Machine-learned estimates follow: all values approximate what the named method would give, and none is a calculation or measurement. Some random noise has been added.

System: ZnSe (F-43m) containing As at a site normally held by Se and interstitial F as nearest neighbours; functional: ML-HSE06; pairing energy (isolated neutral defects minus neutral pair, positive if bound): 0.98 eV.
For interstitial F paired with one Bi atom in place of a host Zr atom at nearest-neighbour distance in zircon, ZrSiO4, ML-HSE06 gives the association energy (energy released on pairing, with all species neutral) as 4.3 eV.
Checked the ML-HSE06 binding energy (separated minus paired, all defects neutral) for the C_i defect and the Zn-on-B substitution side by side in BAs and got 1.3 eV.
In ML-HSE06, the pair dissociation energy (energy needed to split the neutral pair into isolated neutral defects) associated with substitutional B on the Mo site and the Ti_Mo substitutional defect in adjacent positions in the MoS2 (P63/mmc) lattice is about 0.5 eV.
ML-HSE06 | a complex of C at a site normally held by Se and an interstitial Ni atom at nearest-neighbour separation in ZnSe (F-43m) | defect-pair binding energy (all species neutral, positive for attraction) | about 3.5 eV
Next is the 1NN complex of vanadium occupying one N site with an interstitial Zn atom in orthorhombic Si2N2O, where ML-HSE06 puts the binding energy (cost of moving the two defects far apart, all species neutral) at about 0.6 eV.
Modelling Mg occupying one In site immediately neighbouring an extra B atom between lattice sites in In0.5Ga0.5As, with In and Ga in alternate (001) planes (the real alloy is mostly random) with ML-HSE06, one finds that the complex binding energy (sum of the two neutral formation energies minus that of the neutral pair) is 0.8 eV.
With exchange and correlation described by ML-HSE06, the pair dissociation energy (energy needed to split the neutral pair into isolated neutral defects) for a defect pair in bulk 2H-WSe2 with the Cl-on-Se substitution next to an interstitial Zr atom is about 0.3 eV.
This section concerns a single Ni interstitial adjacent to substitutional Pt on the In site in bixbyite In2O3 (remark: all defects neutral), whose binding energy in ML-HSE06 is 1.0 eV.
ML-HSE06 | MgO (Fm-3m) containing a single Ni atom replacing Mg and a vacancy on the Mg sublattice as nearest neighbours | pair binding energy (energy of the isolated neutral defects minus that of the neutral pair) | about 3.6 eV
Method: ML-HSE06; property: neutral binding energy (referenced to the two isolated neutral defects, positive if pairing is favoured); structure: Mg at a site normally held by Si and Sb substituting for C on neighbouring sites in 3C-SiC; value: 2.8 eV.
In this work, the pairing energy (isolated neutral defects minus neutral pair, positive if bound) for the defect formed when the Mo vacancy captures an added vanadium atom on top of the layer in monolayer MoSe2 at the ML-HSE06 level is 5.7 eV.
At the ML-HSE06 level, the neutral-state binding energy for interstitial Pd as a nearest neighbour of the S_i defect in 3C-SiC is about 2.4 eV.
Based on ML-HSE06, the binding energy (separated minus paired, all defects neutral) for Cl occupying one O site next to Re on the Zn sublattice in wurtzite ZnO is estimated at 0.54 eV.
Q: What is the ML-HSE06 association energy (energy released on pairing, with all species neutral) for the nearest-neighbour pair of a single Au interstitial and a single Sb atom replacing Ti in anatase TiO2? A: 1.85 eV.
